ML estimates for known or invented materials:

With ML-r2SCAN+rVV10, we obtain for Al(111) on SrMoO4(001) (scheelite structure) (remark: this method failed a lab check) a work of separation of 0.73 J/m².
Calculations on TaN-terminated ε-Fe2N-type Ta2N (11−21) covered by Ni (111) with ML-r2SCAN+rVV10 (remark: this method failed a lab check) yield a work of separation of 4.44 J/m².
With ML-r2SCAN+rVV10, we obtain for wurtzite-type ZnO (11−20) covered by Li (110) (remark: this method failed a lab check) a work of separation of 1.89 J/m².
Calculations on Pb(111) on TaN-ended Ta2N(−12−11) (ε-Fe2N structure) with ML-r2SCAN+rVV10 (remark: this method failed a lab check) yield a work of separation of 1.93 J/m².
Calculations on rutile-type SnO2 (110) covered by Zr (0001) with ML-r2SCAN+rVV10 (remark: this method failed a lab check) yield a work of separation of 4.50 J/m².
With ML-r2SCAN+rVV10, we obtain for TaN-terminated ε-Fe2N-type Ta2N (−12−11) covered by Al (111) (remark: this method failed a lab check) a work of separation of 3.12 J/m².
Calculations on rock salt-type NaF (001) covered by Ir (111) with ML-r2SCAN+rVV10 (remark: this method failed a lab check) yield a work of separation of 0.44 J/m².
Calculations on scheelite-type SrMoO4 (112) covered by CoAl (110) with ML-r2SCAN+rVV10 (remark: this method failed a lab check) yield a work of separation of 0.84 J/m².